Surrogate-model predictions for known or invented materials

junction between Ga0.1875In0.8125As and AlSb, pseudomorphic on In0.75Al0.25As(001) by ML-HSE06 + spin-orbit coupling → estimated bandgap of AlSb 1.23 eV
junction between AlSb0.5P0.5 and InAs, pseudomorphic on InP(001) by ML-HSE06 + spin-orbit coupling → estimated bandgap of InAs 0.339 eV
junction between In0.8125Al0.1875As0.0625P0.9375 and InAs, pseudomorphic on InP(001) by ML-HSE06 + spin-orbit coupling → estimated bandgap of InAs 0.338 eV
junction between Ga0.5625Al0.4375Sb and Al0.5625Ga0.4375As0.25Sb0.75, pseudomorphic on InAs(001) by ML-HSE06 + spin-orbit coupling → estimated bandgap of Al0.5625Ga0.4375As0.25Sb0.75 1.21 eV
junction between Ga0.5625Al0.4375As and Si, pseudomorphic on InP(001) by ML-HSE06 + spin-orbit coupling → estimated bandgap of Si 0.424 eV
junction between Ga0.125In0.875As and In0.75Ga0.25As0.9375P0.0625, pseudomorphic on GaAs(110) by ML-HSE06 + spin-orbit coupling → estimated bandgap of In0.75Ga0.25As0.9375P0.0625 0.567 eV
Si0.6875Ge0.3125/Si0.5625Ge0.4375 on Si0.75Ge0.25(001) by ML-HSE06 + spin-orbit coupling → estimated bandgap of Si0.5625Ge0.4375 0.94 eV
junction between Ga0.3125In0.6875Sb and Cd0.5625Hg0.4375Se, pseudomorphic on InSb(001) by ML-HSE06 + spin-orbit coupling → estimated bandgap of Hg0.4375Cd0.5625Se 0.211 eV
junction between MgSe0.5625S0.4375 and GaAs, pseudomorphic on Ge0.9Sn0.1(001) by ML-HSE06 + spin-orbit coupling → estimated bandgap of GaAs 0.95 eV
junction between InAs and Ga0.5625In0.4375As, pseudomorphic on GaAs(110) by ML-HSE06 + spin-orbit coupling → estimated bandgap of In0.4375Ga0.5625As 0.81 eV
junction between Ga0.375In0.625As and In0.375Al0.25Ga0.375As, pseudomorphic on InP(001) by ML-HSE06 + spin-orbit coupling → estimated bandgap of In0.375Al0.25Ga0.375As 1.01 eV
junction between InSb0.125P0.875 and Al0.75In0.25As, pseudomorphic on InP(001) by ML-HSE06 + spin-orbit coupling → estimated bandgap of In0.25Al0.75As 1.76 eV